Output of a DFT surrogate for materials that may not exist (not calculations):

a-Si$_{90}$H$_{10}$ (2.312 g/cm3) by ML-r²SCAN+rVV10 (remark: a learned potential made the glass) → E$_{form}$ 0.26 eV atom⁻¹
CaTiTeO$_{6}$ (010) surface (Pna2$_{1}$), from the bulk band edges by ML-DFT-HSE06 → IP 8.76 eV